Predictions of a model fitted to DFT (not first-principles results):

* Hf4Mn2Ag2S11 (C2/m): ML-r2SCAN, quasi-harmonic to first order direction-averaged linear expansion coefficient αL(300 K) computed with the r2SCAN functional 12 ppm/°C
* Ga2Re2Si4Os (P4mm): ML-r2SCAN, quasi-harmonic to first order direction-averaged linear expansion coefficient αL(300 K) computed with the r2SCAN functional 7 ppm/°C
* cubic Zr3Mg3C (Fd-3m): ML-r2SCAN direction-averaged coefficient of linear thermal expansion (CLTE) at 300 K 10 ppm/°C
* orthorhombic LiO2C3 (Immm): ML-r2SCAN, quasi-harmonic to first order direction-averaged linear expansion coefficient αL(300 K) computed with the r2SCAN functional 21 ppm/°C
* cubic Fe3ZnSe4 (P-43m): ML-r2SCAN+rVV10 direction-averaged coefficient of linear thermal expansion (CLTE) at 300 K 7 ppm/°C
* triclinic C13H18Cl2FeN4O (P1): ML-r2SCAN direction-averaged coefficient of linear thermal expansion (CLTE) at 300 K 22 ppm/°C
* ScMg2Ge (I4/mmm): ML-r2SCAN, quasi-harmonic to first order direction-averaged linear expansion coefficient αL(300 K) computed with the r2SCAN functional 17 ppm/°C
* YAl2Cu3Ag2Se7 (P-1): ML-r2SCAN+rVV10, quasi-harmonic to first order direction-averaged linear expansion coefficient αL(300 K) computed with the r2SCAN functional 12 ppm/°C
* tetragonal ZrIrP (I41md): ML-r2SCAN, quasi-harmonic to first order direction-averaged linear expansion coefficient αL(300 K) computed with the r2SCAN functional 7 ppm/°C
* trigonal Th3Ta2Nb3Te6S2 (P-3m1): ML-r2SCAN, quasi-harmonic to first order direction-averaged linear expansion coefficient αL(300 K) computed with the r2SCAN functional 10 ppm/°C
* orthorhombic Ti3Cu4Ag2O15 (C222): ML-r2SCAN direction-averaged coefficient of linear thermal expansion (CLTE) at 300 K 7 ppm/°C
* orthorhombic LuInS3 (Pna21): ML-r2SCAN, quasi-harmonic to first order direction-averaged linear expansion coefficient αL(300 K) computed with the r2SCAN functional 9 ppm/°C